Output of a DFT surrogate for real and hypothetical materials

ML-r²SCAN+rVV10 run on RbF(100) (Fm-3m)/Ag(110) (Fm-3m) interface (remark: this method failed a lab check) finished: work of separation W_sep = 0.50 J/m^2
ML-r²SCAN+rVV10 run on V2B3(010) (Cmcm)/SiGe(110) (F-43m) interface (remark: this method failed a lab check) finished: work of separation W_sep = 3.68 J/m^2
ML-r²SCAN+rVV10 run on P-3m1 Co2AlSi2(01-11) on F-43m GaP(110) (remark: this method failed a lab check) finished: work of separation W_sep = 1.53 J/m^2
ML-r²SCAN+rVV10 run on VN(100) (Fm-3m)/SiC(111)B (F-43m) interface (remark: this method failed a lab check) finished: work of separation W_sep = 2.66 J/m^2
ML-r²SCAN+rVV10 run on TiAlN2(001) (P4/mmm) [rock salt (100)]/LaSeF(10-10) (P63/mmc) interface (remark: this method failed a lab check) finished: work of separation W_sep = 0.87 J/m^2
ML-r²SCAN+rVV10 run on LaPb3(110) (Pm-3m)/CrB4(100) (Pnnm) interface (remark: this method failed a lab check) finished: work of separation W_sep = 2.82 J/m^2
ML-r²SCAN+rVV10 run on I41/amd Mg2NF(001) on P4/mbm Ta3B2(100) (remark: this method failed a lab check) finished: work of separation W_sep = 2.39 J/m^2
ML-r²SCAN+rVV10 run on HfO2(100) (Pca21)/Mg3Sb2(0001) (P-3m1) interface (remark: this method failed a lab check) finished: work of separation W_sep = 1.12 J/m^2
ML-r²SCAN+rVV10 run on P4/mbm Mo3B2(110) on Fddd TiSi2(010) (remark: this method failed a lab check) finished: work of separation W_sep = 4.31 J/m^2
ML-r²SCAN+rVV10 run on CsF(100) (Fm-3m)/Ta2O5(110) (C2/c) interface (remark: this method failed a lab check) finished: work of separation W_sep = 1.00 J/m^2
ML-r²SCAN+rVV10 run on ZrTe3(001) (P21/m)/Ru2Si(001) (Pnma) interface (remark: this method failed a lab check) finished: work of separation W_sep = 1.46 J/m^2
ML-r²SCAN+rVV10 run on TiGe2(111) (Fddd)/CaSc2O4(001) (Pnma) interface (remark: this method failed a lab check) finished: work of separation W_sep = 0.91 J/m^2